# Surrogate-model predictions for known or invented materials

Within ML-r2SCAN, NaMgScF6 in P-31c, trigonal is found to have an energy offset of the second conduction band from the first of 0.0 eV.
Within ML-r2SCAN, Ag3Br2F in I4/mmm is found to have an energy offset of the second conduction band from the first of 2.7 eV.
Within ML-r2SCAN, Fr3SiH7 in P4/mbm, tetragonal is found to have an energy offset of the second conduction band from the first of 0.6 eV.
Within ML-r2SCAN, K3MgB5O10 in P2_1/c, monoclinic is found to have an energy offset of the second conduction band from the first of 0.6 eV.
La3SiN3S2 in R-3, rhombohedral was studied in ML-r2SCAN, where its energy offset of the second conduction band from the first equals 0.1 eV.
Within ML-r2SCAN+rVV10, C2H13ClO12S2U in P-1, triclinic is found to have an energy offset of the second conduction band from the first of 0.0 eV.
PZT 75/25 in Pm, monoclinic was studied in ML-r2SCAN+rVV10, where its energy offset of the second conduction band from the first equals 0.1 eV.
CdInO(BO3) in Pnma, orthorhombic was studied in ML-r2SCAN, where its energy offset of the second conduction band from the first equals 1.8 eV.
Within ML-r2SCAN+rVV10, Ag2CdSiTe3S in Cm is found to have an energy offset of the second conduction band from the first of 1.2 eV.
Cs3GeMo3ClO16 in P6_3, hexagonal was studied in ML-r2SCAN, where its energy offset of the second conduction band from the first equals 0.0 eV.
Within ML-r2SCAN, PtCaGe2O6 in C2/c, monoclinic is found to have an energy offset of the second conduction band from the first of 1.2 eV.
Within ML-r2SCAN+rVV10, BiScSe3 in Ama2, orthorhombic is found to have an energy offset of the second conduction band from the first of 0.2 eV.
Within ML-r2SCAN+rVV10, LaIn5O9 in Cm, monoclinic is found to have an energy offset of the second conduction band from the first of 2.5 eV.
Within ML-r2SCAN, FrLa(CO3)2 in C2/c, monoclinic is found to have an energy offset of the second conduction band from the first of 0.1 eV.
TlPO4 in Pnna was studied in ML-r2SCAN, where its energy offset of the second conduction band from the first equals 0.9 eV.
Ag2As4O11 in C2/m, monoclinic was studied in ML-r2SCAN, where its energy offset of the second conduction band from the first equals 2.3 eV.
Within ML-r2SCAN+rVV10, C14H18Cl3NO2Se in P2_1, monoclinic is found to have an energy offset of the second conduction band from the first of 0.0 eV.
C10H6SrN10O6 in C2/c, monoclinic was studied in ML-r2SCAN+rVV10, where its energy offset of the second conduction band from the first equals 0.0 eV.
LiBaCeTe3 in P-421m was studied in ML-r2SCAN+rVV10, where its energy offset of the second conduction band from the first equals 0.1 eV.
Na2Mg2O3 in P4_32_12, tetragonal was studied in ML-r2SCAN, where its energy offset of the second conduction band from the first equals 2.5 eV.
Na2S3 in Cmc21 was studied in ML-r2SCAN+rVV10, where its energy offset of the second conduction band from the first equals 0.7 eV.
Within ML-r2SCAN, SrCa(SO4)2 in R-3, rhombohedral is found to have an energy offset of the second conduction band from the first of 0.8 eV.
Within ML-r2SCAN, BaSi(PO4)2 in C2/m, monoclinic is found to have an energy offset of the second conduction band from the first of 1.1 eV.
ScGeF7 in P2_1/m, monoclinic was studied in ML-r2SCAN, where its energy offset of the second conduction band from the first equals 0.1 eV.